Estimates for ideal, clean interfaces

We ran ML-predicted r²SCAN+rVV10 on P63mc Ru7B3(0001) on P63/mmc Co(0001) and found that its work of separation is 4.7 J/m².
We ran ML-predicted r²SCAN+rVV10 on VB2(10-12) grown on TmTl(100) and found that its work of separation is 3.6 J/m².
When WP2(111) grown on YGe3(021) is calculated with ML-predicted r²SCAN+rVV10, the work of separation is 2 J/m².
We ran ML-predicted r²SCAN+rVV10 on NiAl(110) on top of GaN(10−10) (remark: this method failed its lab check) and found that its work of separation is 1.9 J/m².
We ran ML-predicted r²SCAN+rVV10 on Nb2Se(001) grown on RbAlF4(001) (remark: this method failed a lab check: work of separation) and found that its work of separation is 0.2 J/m².
We ran ML-predicted r²SCAN+rVV10 on PdTe2(0001) grown on Pt(111) and found that its work of separation is 2.3 J/m².
When V3Ge(111) grown on Ni3Sn4(001) is calculated with ML-predicted r²SCAN+rVV10, the work of separation is 3.3 J/m².
We ran ML-predicted r²SCAN+rVV10 on RbLuS2(10-14) grown on rhombohedral BaTiO3(11-20) and found that its work of separation is 1 J/m².
We ran ML-predicted r²SCAN+rVV10 on Mo3Ga(110) grown on ThTe(110) and found that its work of separation is 3.2 J/m².
When HoTl(100) grown on ErMg(111) is calculated with ML-predicted r²SCAN+rVV10, the work of separation is 2.4 J/m².
When Pt2Ge3(100) grown on Ta2AlC(0001) is calculated with ML-predicted r²SCAN+rVV10, the work of separation is 4 J/m².
When hexagonal Co(0001) grown on Nb5Si3(110) is calculated with ML-predicted r²SCAN+rVV10, the work of separation is 4 J/m².